crystal	symmetry	method	effective mass of electrons [mₑ]
S10H9BrRu	P21/m	ML-r²SCAN+rVV10	4